Values estimated by a neural network for known or invented materials (not calculations)

compound & symmetry & method & predicted E$_{gap}$ [eV] \\
\hline
Ba$_{4}$LaTiNb$_{3}$O$_{15}$ & P3m1, no. 156 & ML-DFT-HSE06 & 4.2 \\